Surrogate-model predictions

{"compound": "Pm-3m TbZn(100) covered by P6222 NbSi2(0001)", "method": "surrogate r2SCAN+rVV10", "work per unit area to separate the interface into two free surfaces [J/m²]": 3.27}
{"compound": "Ia-3 In2O3(110) on Fm-3m KI(110)", "method": "surrogate r2SCAN+rVV10", "work per unit area to separate the interface into two free surfaces [J/m²]": 0.6}
{"compound": "Pm-3m SrTl(110) on Pnma HfSi(001)", "method": "surrogate r2SCAN+rVV10", "work per unit area to separate the interface into two free surfaces [J/m²]": 1.61}
{"compound": "P63/mmc Zr(0001) covered by Cmcm NbB(010)", "method": "surrogate r2SCAN+rVV10", "work per unit area to separate the interface into two free surfaces [J/m²]": 4.45}
{"compound": "Pb(111) on W5Si3(101) (W5Si3 structure)", "method": "surrogate r2SCAN+rVV10", "remark": "this method has passed no lab check, and failed one on pairs that react", "reversible work per unit area to separate the interface into two free surfaces [J/m²]": 1.82}
{"compound": "R-3m RbLaO2(0001) covered by I4/mmm NbGa3(001)", "method": "surrogate r2SCAN+rVV10", "remark": "this method failed a lab check: work of separation", "work per unit area to separate the interface into two free surfaces [J/m²]": 0.39}
{"compound": "P42/mnm GeO2(100) covered by Fm-3m PbS(100)", "method": "surrogate r2SCAN+rVV10", "work per unit area to separate the interface into two free surfaces [J/m²]": 0.38}
{"compound": "R-3c Fe2O3(0001) covered by P42/mbc SeO2(100)", "method": "surrogate r2SCAN+rVV10", "work per unit area to separate the interface into two free surfaces [J/m²]": 0.57}
{"compound": "P63/mmc InGaO3(0001) covered by P63/mmc MoS2(0001)", "method": "surrogate r2SCAN+rVV10", "work per unit area to separate the interface into two free surfaces [J/m²]": 0.28}
{"compound": "Cmcm TiSi2(021) covered by Imma BaAg2(011)", "method": "surrogate r2SCAN+rVV10", "work per unit area to separate the interface into two free surfaces [J/m²]": 1.49}
{"compound": "P-62m Pd2Si(10-10) covered by Fm-3m Co(111)", "method": "surrogate r2SCAN+rVV10", "work per unit area to separate the interface into two free surfaces [J/m²]": 3.56}
{"compound": "R-3c InF3(11-20) covered by P-62m TaN(10-10)", "method": "surrogate r2SCAN+rVV10", "remark": "this method failed a lab check: work of separation", "work per unit area to separate the interface into two free surfaces [J/m²]": 2.78}
{"compound": "Pnma Pt3Ge2(001) covered by R-3m Bi4Se3(0001)", "method": "surrogate r2SCAN+rVV10", "work per unit area to separate the interface into two free surfaces [J/m²]": 0.86}
{"compound": "F-43m TiCoSb(110) covered by P4/nmm NdOCl(001)", "method": "surrogate r2SCAN+rVV10", "work per unit area to separate the interface into two free surfaces [J/m²]": 0.63}
{"compound": "Fm-3m Cu(111) covered by I4/mmm VNi3(101)", "method": "surrogate r2SCAN+rVV10", "work per unit area to separate the interface into two free surfaces [J/m²]": 4.02}
{"compound": "Pnma NaMgF3(101) covered by Fm-3m LiBr(100)", "method": "surrogate r2SCAN+rVV10", "work per unit area to separate the interface into two free surfaces [J/m²]": 0.65}
{"compound": "C2/c YNbO4(22-1) covered by P42/mnm ZnF2(100)", "method": "surrogate r2SCAN+rVV10", "work per unit area to separate the interface into two free surfaces [J/m²]": 1.26}
{"compound": "I-4 Zr3Te(100) covered by Pm-3m NbRh3(110)", "method": "surrogate r2SCAN+rVV10", "work per unit area to separate the interface into two free surfaces [J/m²]": 4.31}
{"compound": "P-3m1 NiTe2(0001) on P-3m1 Ho2O2Se(0001)", "method": "surrogate r2SCAN+rVV10", "remark": "this method failed a lab check: work of separation", "work per unit area to separate the interface into two free surfaces [J/m²]": 0.53}
{"compound": "I-42m Cu2CdSiTe4(110) covered by I4/mcm Mo5Si3(110)", "method": "surrogate r2SCAN+rVV10", "remark": "this method failed a lab check: work of separation", "work per unit area to separate the interface into two free surfaces [J/m²]": 2.19}
{"compound": "Fd-3m YRh2(111) on Fm-3m Li2S(111)", "method": "surrogate r2SCAN+rVV10", "remark": "this method failed a lab check: work of separation", "work per unit area to separate the interface into two free surfaces [J/m²]": 1.5}
{"compound": "Cmcm Fe3Al2Si4(010) on P21/m HfSe3(10-1)", "method": "surrogate r2SCAN+rVV10", "remark": "this method failed a lab check: work of separation", "work per unit area to separate the interface into two free surfaces [J/m²]": 2.32}
{"compound": "Fd-3m HfW2(110) covered by C2/c Cu6Sn5(001)", "method": "surrogate r2SCAN+rVV10", "work per unit area to separate the interface into two free surfaces [J/m²]": 3.89}
{"compound": "Cmcm ZrSi(010) on P2/c GdTaO4(001)", "method": "surrogate r2SCAN+rVV10", "remark": "this method failed a lab check: work of separation", "work per unit area to separate the interface into two free surfaces [J/m²]": 1.37}